These calculated values have been blurred a little, so none is exact

compound; symmetry; case; method; transition level above valence band (0/-1) [eV]
monoclinic HfO2; P21/c; C on O's site next to La on Hf's site; approximate DFT-HSE06; 3.33